Machine-learning estimates, not calculations

Crystal; Method; Remark; Result
orthorhombic BiTi₈O₇ (010)/trigonal Sb₂Te (0001) stack; ML-r2SCAN+rVV10; -; work of interfacial separation 0.61 J/m²
tetragonal K₂HgO₂ (001)/chalcopyrite CaGeN₂ (001) stack; ML-r2SCAN+rVV10; -; work of interfacial separation 0.83 J/m²
hexagonal PdTe (101̄1)/hexagonal PtSb (101̄0) stack; ML-r2SCAN+rVV10; -; work of interfacial separation 1 J/m²
cubic Ir (110)/tetragonal W₅Si₃ (110) stack; ML-r2SCAN+rVV10; -; work of interfacial separation 5.61 J/m²
P4/mmm SrNb4O6(001) on Pnnm NiSb2(101); ML-r2SCAN+rVV10; -; work of interfacial separation 1.29 J/m²
Pm-3m NdZn(110) on P63/mmc WSe2(0001); ML-r2SCAN+rVV10; this method failed a lab check: work of separation; work of interfacial separation 0.91 J/m²
Fm-3m Th(111) on P63/mmc Dy(0001); ML-r2SCAN+rVV10; -; work of interfacial separation 2.45 J/m²
tetragonal MnGa (001)/cubic SnF₃ (100) stack; ML-r2SCAN+rVV10; this method failed a lab check: work of separation; work of interfacial separation 1.66 J/m²
Pm-3m CuAu3(110) on C2/m Sb2AsS2(20-1); ML-r2SCAN+rVV10; this method failed a lab check: work of separation; work of interfacial separation 1.08 J/m²
orthorhombic ScSi (111)/perovskite GdGaO₃ (100) stack; ML-r2SCAN+rVV10; this method failed a lab check: work of separation; work of interfacial separation 1.54 J/m²
tetragonal NbP (001)/orthorhombic Bi₂GeO₅ (100) stack; ML-r2SCAN+rVV10; this method failed a lab check: work of separation; work of interfacial separation 3.17 J/m²
P21/m ZrTe3(001) on I-42m Ag2ZnSnS4(001); ML-r2SCAN+rVV10; this method failed a lab check: work of separation; work of interfacial separation 0.46 J/m²
orthorhombic CoB (110)/cubic Si (100) stack; ML-r2SCAN+rVV10; this method failed a lab check: work of separation; work of interfacial separation 3.69 J/m²
fcc Pb (100)/cementite-type Cr₃C (001) stack; ML-r2SCAN+rVV10; -; work of interfacial separation 2.28 J/m²
fluorite-type PtIn₂ (111)/hexagonal Nb₂GaC (0001) stack; ML-r2SCAN+rVV10; -; work of interfacial separation 3 J/m²
AgMg (110)–ZrSiO₄ (101) interface; ML-r2SCAN+rVV10; this method failed a lab check: a work of adhesion's change between two substrates; work of separation (WoS) 1.44 J/m²
Sb (0001)–AlN (101̄0) interface; ML-r2SCAN+rVV10; this method failed its lab check; work of separation (WoS) 0.7 J/m²
hexagonal Hf₅Al₃N (0001)/hexagonal NbAu₂ (101̄0) stack; ML-r2SCAN+rVV10; -; work of interfacial separation 4.18 J/m²
orthorhombic SrGa₂Te₄ (010)/orthorhombic Ca₃GeO (110) stack; ML-r2SCAN+rVV10; -; work of interfacial separation 1.26 J/m²
Pm-3n Mo3Si(110) on P213 PdGa(110); ML-r2SCAN+rVV10; -; work of interfacial separation 4.64 J/m²
Pm-3n W(111) on R-3m PtCoO2(0001); ML-r2SCAN+rVV10; -; work of interfacial separation 7.12 J/m²
rhombohedral SrSn₂As₂ (0001)/monoclinic BiVO₄ (010) stack; ML-r2SCAN+rVV10; this method failed a lab check: work of separation; work of interfacial separation 0.44 J/m²
fcc Ag (111)/cubic Rb₂TeCl₆ (110) stack; ML-r2SCAN+rVV10; this method failed a lab check: work of separation; work of interfacial separation 0.32 J/m²
Pm-3m SrMg(111) on Fd-3m LiGa(100); ML-r2SCAN+rVV10; -; work of interfacial separation 1.43 J/m²
rhombohedral MgCN₂ (011̄2)/orthorhombic MgSiN₂ (010) stack; ML-r2SCAN+rVV10; -; work of interfacial separation 0.88 J/m²
fcc Pd (111)/cubic Li₃Sb (100) stack; ML-r2SCAN+rVV10; this method failed a lab check: work of separation; work of interfacial separation 2.17 J/m²
La (001)–TiAl-terminated Ti₃AlC (001) interface; ML-r2SCAN+rVV10; this method has passed no lab check, and failed one on pairs that react; work of separation (WoS) 1.99 J/m²
P4/mmm TiAl(101) on Pm-3m PrMg(100); ML-r2SCAN+rVV10; -; work of interfacial separation 2.23 J/m²
Cmcm CaPtO3(011) on P-3m1 CaMg2N2(0001); ML-r2SCAN+rVV10; -; work of interfacial separation 1.98 J/m²
Ir (111)–PtSi (011) interface; ML-r2SCAN+rVV10; this method has passed no lab check, and failed one on pairs that react; work of separation (WoS) 3.58 J/m²
Cmcm Hf3AlN(001) on R-3m Sb(0001); ML-r2SCAN+rVV10; -; work of interfacial separation 1.74 J/m²
hexagonal C (0001)/fcc Au (100) stack; ML-r2SCAN+rVV10; -; work of interfacial separation 0.48 J/m²